Machine-learning estimates, not calculations

compound  symmetry  system  method  result
antiferrodistortive SrTiO₃  -  nearest-neighbor N_O–W_Ti pair  ML-HSE06  association energy (isolated defects minus complex) for N_O[5+] + W_Ti[2+] ⇌ (N_O–W_Ti)[7+] -0.25 eV
BeO  P63mc  S migration by the vacancy mechanism, wurtzite, on O's site, paired with a vacancy of O, charge +2  surrogate r2SCAN  migration barrier 2.9 eV